Estimates, from a fitted model

For each compound: ML-estimated elastic constant C44 [GPa]; ML-estimated thermal conductivity λ [W/(m K)]; ML-estimated bulk modulus [GPa]; ML-estimated highest Γ-point phonon frequency [cm⁻¹]; ML-estimated formation enthalpy per atom [eV per atom]
ZnGe 33 29 66 229 0.01
Sr6RuP4O18 44 2.0 81 1134 -2.99
Ba2F6Zn 31 1.9 60 468 -3.68
MnSn 43 8 62 220 -0.09
Ta5SiGa2 110 14 204 427 -0.39
SiGe6O8 29 2.5 42.3 915 -1.71
Mn0.21Pd0.79 90 36 161 210 -0.25
Cs4MnBr6 5.4 0.55 14.0 157 -1.89
MnPbO3 44 2.3 91 615 -1.62
Cs2Rb3Li4Br3Cl6 7.4 0.56 17.9 302 -2.11
Cu0.8Ni0.2 79 180 152 265 0.00
B12Co 230 46 223 1058 -0.11
Mn0.7Cr0.3 100 6.7 126 316 -0.08
Mo3Sb3.67Te3.33 66 3.6 93 272 -0.22
Cd0.8Yb0.2 31 35 51 154 -0.27
O0.1248Nb0.7072Ni2 90 26 216 324 -0.41
TlBrO3 14 1.1 26.1 742 -0.34
CuGe4 33 30 84 241 0.04
Lu1.98Yb0.02O3 80 9 156 629 -3.92
Ge0.93Al0.07 41 7.7 69 363 -0.01
BaSc2Se4 31 1.5 58 275 -2.07
Gd5Nb2Ga3 36 6.3 68 194 -0.48
YAgSe2 25 1.0 54 198 -1.39
GdLuGa5 46 21 76 245 -0.59
MnWF6 26 2.6 16.4 635 -2.71
EuNaF4 30 3.4 66 420 -3.81
Sn0.93Fe0.07O2 [P4_2/mnm, #136] 100 47 216 788 -1.96
Mg0.71Ti1.29O2 110 6.1 180 575 -2.86
ZrCoPd 69 13 169 269 -0.55
Nb0.39Mo0.61 71 130 228 276 -0.12
TiGa0.6Co0.4 80 11 138 295 -0.52
Fe0.27Mo0.73 90 15 252 303 0.03